Surrogate-model predictions

monoclinic HfO2, one Ni atom in place of a host Hf atom immediately neighbouring the Ca_Hf substitutional defect
functional: surrogate HSE06
pair binding energy at total charge -4: -0.56 eV

4H-silicon carbide [P63mc], interstitial copper neighboring a vanadium dopant on a silicon site
functional: ML-HSE06
E_b (E_F = E_v + E_g/2, positive means attraction): 0.9 eV

wurtzite BeO [P63mc], Y atom occupying a Be site beside a P atom occupying an O site
functional: surrogate HSE06
binding energy at E_F = the conduction band's bottom: 0.7 eV

molybdenite (MoS2) [P63/mmc], Al on Mo's site next to Na on Mo's site
functional: ML-estimated HSE06
fixed-charge binding energy (q = -4): -0.37 eV

bixbyite In2O3, complex of Sn occupying one In site and substitutional Ca on the In site at nearest-neighbour separation
functional: ML-predicted HSE06
E_B (neutral): 2.46 eV

hexagonal La2O3, nearest-neighbor pair of interstitial carbon and a beryllium atom occupying a lanthanum site
functional: ML-predicted HSE06
association energy for Be_La(-1) + C_i(+2) → Be_La–C_i(+1): 2.5 eV

anatase TiO2, La occupying one Ti site paired with the F-on-O substitution at nearest-neighbour distance
functional: surrogate HSE06
charge-neutral pair binding energy: 2.81 eV

β-Si3N4, Be on Si's site next to Ti on Si's site
functional: estimated HSE06
binding energy with the Fermi level at the conduction band's bottom: -1.36 eV

zinc-blende GaAs [F-43m], complex of substitutional F on the As sublattice and an extra, interstitial O atom
functional: ML-HSE06
binding energy, neutral complex from neutral partners: 0.98 eV

zincite (ZnO), I on O's site next to a vacancy of Zn
functional: ML-predicted HSE06
charge-conserving binding energy for I_O(+1) + v_Zn(-1) → I_O–v_Zn(0): 3.11 eV

orthorhombic Si2N2O, Se_N-Y_Si complex
functional: ML-predicted HSE06
pair binding energy (Se_N(+1) + Y_Si(0) → Se_N–Y_Si(+1)): 0.81 eV

wurtzite GaN, nearest-neighbor pair of a tantalum atom occupying a gallium site and phosphorus on the nitrogen site
functional: surrogate HSE06
neutral-state association energy: 0.33 eV

zircon, ZrSiO4, P_O-S_O pair
functional: ML-predicted HSE06
pair binding energy at total charge +5: 1.3 eV

α-Al2O3, single F atom replacing O paired with the Li_Al substitutional defect at nearest-neighbour distance
functional: estimated HSE06
binding energy (positive if they attract) (between neutral defects): 8.03 eV

zinc-blende ZnTe, Be on Zn's site next to Cl on Te's site
functional: ML-HSE06
binding energy (positive if they attract) (Be_Zn(0) + Cl_Te(+1) → Be_Zn–Cl_Te(+1)): 0.15 eV

Si-I, Ag on Si's site next to Sb on Si's site
functional: estimated HSE06
binding energy of the +1 complex: 0.32 eV

cubic InP [F-43m], interstitial Cr atom next to the As-on-In substitution
functional: ML-predicted HSE06
stabilization energy of the pair in As_In(0) + Cr_i(0) → As_In–Cr_i(0): 0.8 eV

alpha-Ge, 1NN complex of S occupying one Ge site with Te substituting for Ge
functional: ML-HSE06
binding energy of the neutral pair: 1.67 eV

Hf0.5Zr0.5O2 in hafnia's polar orthorhombic form, with Hf and Zr in alternate (001) planes, B substituting for Zr adjacent to the K-on-Hf substitution
functional: ML-estimated HSE06
equilibrium binding energy at the host's own trapped hole's level: 0.83 eV

wurtzite AlN, Cl_N substitutional defect immediately neighbouring Cl on the N sublattice
functional: ML-estimated HSE06
complex binding energy, Cl_N(0) + Cl_N(+1) → Cl_N–Cl_N(+1): 0.51 eV

α-quartz SiO2, nearest-neighbor pair of a C interstitial and C on the O site
functional: estimated HSE06
binding energy evaluated at the conduction band's bottom: -1.51 eV

zinc-blende BAs, 1NN complex of the Br-on-As substitution with one Sn atom in place of a host B atom
functional: ML-estimated HSE06
binding energy (positive if they attract) (Fermi level at the valence band's top): -1.08 eV

monoclinic ZrO2, Ba substituting for Zr paired with Ge at a Zr site
functional: estimated HSE06
binding energy (positive if they attract) (Ba_Zr(+1) + Ge_Zr(0) → Ba_Zr–Ge_Zr(+1)): 1.41 eV

rhombohedral LaAlO3, nearest-neighbor pair of Sn in place of one La atom and C substituting for O
functional: ML-HSE06
binding energy evaluated at the valence band's top: -0.12 eV

zinc-blende ZnSe [F-43m], 1NN complex of the Se vacancy with Na at a site normally held by Zn
functional: ML-estimated HSE06
binding energy (positive if they attract) (Na_Zn(-1) + v_Se(+2) → Na_Zn–v_Se(+1)): 1.22 eV

cuprite (Cu2O), Mo on the Cu sublattice next to a single P atom replacing Cu
functional: ML-HSE06
defect-pair binding energy for Mo_Cu(0) + P_Cu(0) → Mo_Cu–P_Cu(0): 0.31 eV

sphalerite-type CdTe, complex formed by a vanadium interstitial defect and F substituting for Te
functional: ML-DFT-HSE06
pair binding energy for neutral pair from neutral constituents (> 0 is attractive): 1.07 eV

cubic Y$_{2}$O$_{3}$, vanadium in an interstitial position neighboring an As substitutional on Y
functional: estimated hybrid DFT (HSE06)
binding energy E$_{b}$ (As$_{Y}^{×}$ + vanadium$_{i}^{••}$ -> (As$_{Y}$–vanadium$_{i}$)$^{••}$, positive means attraction): 1.27 eV

rutile SnO2 [P42/mnm], H_i-K_i pair
functional: estimated HSE06
binding energy of the +2 complex: -0.2 eV

zinc-blende GaP, one Cl atom in an interstitial position adjacent to the Cl_i defect
functional: ML-predicted HSE06
binding energy for all-neutral constituents: 1.32 eV

InGaZnO4 [P2/m], substitutional Y on the In site directly beside the Ba-on-In substitution, an ordered alloy
functional: surrogate HSE06
stabilization energy of the pair in Ba_In(-1) + Y_In(0) → Ba_In–Y_In(-1): 0.05 eV

In0.5Ga0.5As, with In and Ga in alternate (001) planes (the real alloy is mostly random), nearest-neighbour configuration of a single Ca atom replacing Ga and Sc substituting for Ga
functional: estimated HSE06
binding energy, neutral complex from neutral partners: -0.06 eV